{"formula": "Co9Ni5BiPt42", "sg": "P-3, trigonal", "xc": "ML-r2SCAN", "cohesive energy per atom with spin-orbit coupling (SOC) [eV/atom]": 5.06}